Estimates, from a fitted model

# ML-estimated bulk modulus [GPa]; ML-estimated volume per atom [Å³/atom]; ML-estimated coefficient of thermal conductivity [W/m·K]; ML-estimated highest Γ-point phonon frequency [cm⁻¹]; ML-estimated Young modulus [GPa]
Rb$_{0.96}$Cs$_{0.04}$ is 2.42 91.3 42.2 128 1.95
K$_3$Nb$_2$Se$_{11}$ is 18.0 28.7 0.89 317 23.7
Ca$_4$Mg$_2$Al$_4$GeO$_{14}$ is 103 13.34 2.50 880 107
CsAg$_3$Se$_6$ is 25.1 27.1 0.52 245 26.7
TbNiC$_4$ is 131 12.01 18.1 1643 158
GdZr$_5$ is 77 24.5 12.2 179 91
InFe$_3$Te$_2$ is 42.3 20.1 5.4 252 60
Al$_{0.56}$W$_{0.44}$ (space group Im$\bar{3}$m, no. 229) is 191 15.15 16.9 436 269